ML-HSE gives HgSmCsTe₃ in #63 (remark: 4f levels left out) a predicted Eg (with SOC) of 1.4 eV.